Machine-learning estimates, not calculations

estimated HSE06 predicts that the nearest-neighbour configuration of Bi at a site normally held by Si and Zn on the C sublattice in 4H-SiC has a complex binding energy for total charge 0 of 1.17 eV. estimated HSE06 gives a complex of Si at a Ge site and a K_i interstitial in diamond-cubic Ge [Fd-3m] a binding energy at E_F = the valence band's top of 0.03 eV.